Calculated results with some random noise added

We ran approximate HSE06 hybrid DFT on La on Hf's site next to a vacancy of O in HfO2 [Pca21] and found that its Eb for neutral pair from neutral constituents (positive if bound) is 4.54 eV.